Estimated by a model fitted to DFT

1. Pbcn V2C(110) on P4/mbm Hf3Si2(110): ML-predicted r2SCAN+rVV10 separation work 4.9 J/m²